crystal  space group  theory  result
LiScO₂ (lithium scandate)  Pnma  ML-r2SCAN  electronic contribution to the dielectric constant from r2SCAN 3.77
CaHg₅Zn₂S₈  P4̄2m  ML-r²SCAN and r²SCAN+rVV10  clamped-ion dielectric permittivity ε(∞) 7.03
LaGd₃Nb₄O₁₆  Fmm2  ML-HSE06  clamped-ion dielectric permittivity ε(∞) 4.40
HgTiMoO₆  Pbcn  ML-r2SCAN  clamped-ion dielectric permittivity ε(∞) 5.95
CdRe₂O₈ (cadmium perrhenate)  P3̄  ML-r2SCAN  electronic contribution to the dielectric constant from r2SCAN 2.94
Ag₂Pb₂US₆  Pmmm  ML-r2SCAN  electronic contribution to the dielectric constant from r2SCAN 10.2
Sr2CdP2  Cmc21  ML-r²SCAN and r²SCAN+rVV10  clamped-ion dielectric permittivity ε(∞) 7.99
KCe2CuS4  Cmcm  ML-r2SCAN  electronic contribution to the dielectric constant from r2SCAN 6.06
Bi₂Sn₂O₅  C2/m  ML-HSE06  clamped-ion dielectric permittivity ε(∞) 6.71
Lu₄SnGeS₈  Pnma  ML-r2SCAN  electronic contribution to the dielectric constant from r2SCAN 7.49
Hf₂TiO₆  Pca2₁  ML-r2SCAN  clamped-ion dielectric permittivity ε(∞) 5.18
Tl₂Sr₂(MoO₄)₃  P2₁3  ML-HSE06  clamped-ion dielectric permittivity ε(∞) 3.41
Ni₂Hf₃O₈  C2/m  ML-r2SCAN  clamped-ion dielectric permittivity ε(∞) 4.36
YNb₃(PO₄)₆  R3  ML-r2SCAN  electronic contribution to the dielectric constant from r2SCAN 3.17
melilite-type Ba₂ZnGe₂O₇  -  ML-HSE06  clamped-ion dielectric permittivity ε(∞) 2.99
C₂H₂MgO₄  P4₃2₁2  ML-HSE06  clamped-ion dielectric permittivity ε(∞) 2.27